Estimated by a model fitted to DFT

I4/mmm WSi2(101) on Fm-3m ThGe(100)
functional: estimated r2SCAN+rVV10
ideal work of separation: 2.5 J m-2

cubic AlAs(100) covered by L12 NbRh₃(100)
functional: estimated r2SCAN+rVV10
remark: this method failed a lab check: work of separation
ideal work of separation: 3.56 J m-2

trigonal Ta₂C(011̄1) covered by cubic CoGa(110)
functional: estimated r2SCAN+rVV10
ideal work of separation: 3.44 J m-2

P42/mnm IrO2(101) on I-42d CdSnP2(110)
functional: estimated r2SCAN+rVV10
remark: this method failed a lab check: work of separation
ideal work of separation: 1.76 J m-2

hexagonal PdTe(101̄0) covered by hexagonal AuSn(0001)
functional: estimated r2SCAN+rVV10
ideal work of separation: 1.2 J m-2

Fm-3m LuS(100) on P6/mmm ZrB2(0001)
functional: estimated r2SCAN+rVV10
ideal work of separation: 3.55 J m-2

tetragonal MgSiAs₂(100) covered by trigonal Ta₂C(011̄1)
functional: estimated r2SCAN+rVV10
remark: this method failed a lab check: work of separation
ideal work of separation: 2.42 J m-2

P4/mbm Nb3B2(111) on P21/c As2S3(010)
functional: estimated r2SCAN+rVV10
remark: this method failed a lab check: work of separation
ideal work of separation: 3.13 J m-2

cubic Laves phase YNi₂(100) covered by cubic Mo₃Ge(100)
functional: estimated r2SCAN+rVV10
ideal work of separation: 4.29 J m-2

orthorhombic TiSi(210) covered by hexagonal Mg(101̄0)
functional: estimated r2SCAN+rVV10
ideal work of separation: 1.89 J m-2

tetragonal MgF₂(110) covered by α-Th(111)
functional: estimated r2SCAN+rVV10
remark: this method failed a lab check: work of separation
ideal work of separation: 0.92 J m-2

Cmcm ScGe(111) on P63/mmc NiSb(10-10)
functional: estimated r2SCAN+rVV10
ideal work of separation: 1.22 J m-2

cubic Ge(110) covered by cubic BaSnO₃(100)
functional: estimated r2SCAN+rVV10
ideal work of separation: 1.3 J m-2

cubic AlSb(110) covered by orthorhombic In₄Te₃(010)
functional: estimated r2SCAN+rVV10
ideal work of separation: 0.55 J m-2

tetragonal MoSi₂(001) covered by hexagonal Tm(101̄1)
functional: estimated r2SCAN+rVV10
ideal work of separation: 3.81 J m-2

tetragonal Ni₃P(100) covered by bcc Ra(110)
functional: estimated r2SCAN+rVV10
ideal work of separation: 2.09 J m-2

cubic YZn(100) covered by fcc Au(100)
functional: estimated r2SCAN+rVV10
ideal work of separation: 3.42 J m-2

tetragonal NbAs(001) covered by trigonal Ti₂O(0001)
functional: estimated r2SCAN+rVV10
ideal work of separation: 4.7 J m-2

Pm-3m LuPd(100) on Fm-3m ScSe(100)
functional: estimated r2SCAN+rVV10
ideal work of separation: 1.46 J m-2

cubic HfW₂(100) covered by B2 ErMg(110)
functional: estimated r2SCAN+rVV10
ideal work of separation: 3.65 J m-2

tetragonal WB(001) covered by orthorhombic SrSn(001)
functional: estimated r2SCAN+rVV10
ideal work of separation: 1.84 J m-2

CuZn(110) on Sb2O3(100) (valentinite structure)
functional: estimated r2SCAN+rVV10
remark: this method failed a lab check: a work of adhesion's change between two substrates
ideal work of separation: 0.28 J m-2

Pa-3 ZnSe2(100) on Fm-3m KCl(100)
functional: estimated r2SCAN+rVV10
ideal work of separation: 0.27 J m-2

Ga(010) on IrO2(101) (rutile structure)
functional: estimated r2SCAN+rVV10
remark: this method has passed no lab check, and failed one on pairs that react
ideal work of separation: 3.17 J m-2

hexagonal Dy(101̄1) covered by monoclinic TaTe₂(201̄)
functional: estimated r2SCAN+rVV10
ideal work of separation: 1.99 J m-2

Fm-3m PtSn2(111) on F-43m GaP(100)
functional: estimated r2SCAN+rVV10
remark: this method failed a lab check: work of separation
ideal work of separation: 1.17 J m-2

face-centered cubic Ag(111) covered by face-centered cubic Ni(100)
functional: estimated r2SCAN+rVV10
ideal work of separation: 3.14 J m-2

hexagonal ZrB₂(101̄1) covered by hexagonal Nb₂GaC(0001)
functional: estimated r2SCAN+rVV10
ideal work of separation: 4.4 J m-2

Fm-3m ZrB12(100) on P21212 Pd7Se4(100)
functional: estimated r2SCAN+rVV10
ideal work of separation: 3.09 J m-2

tetragonal Ca₄Sb₂O(001) covered by hexagonal NbB₂(101̄1)
functional: estimated r2SCAN+rVV10
remark: this method failed a lab check: work of separation
ideal work of separation: 1.12 J m-2

La(111) in contact with ZrO₂(110) (polar orthorhombic hafnia type)
functional: estimated r2SCAN+rVV10
remark: this method failed a lab check: a work of adhesion's change between two substrates
ideal work of separation: 1.78 J m-2

orthorhombic TlAgTe(100) covered by rhombohedral Ga₂O₃(011̄2)
functional: estimated r2SCAN+rVV10
ideal work of separation: 0.6 J m-2